Machine-learning estimates, not calculations

When NbP(103) (I41md) with a Pr(0001) (P63/mmc) overlayer is calculated with surrogate r2SCAN+rVV10, the work of separation is 2.9 J/m².
We ran surrogate r2SCAN+rVV10 on GeSe(100) (Pnma) with a Te2O5(100) (P21) overlayer and found that its work of separation is 1.3 J/m².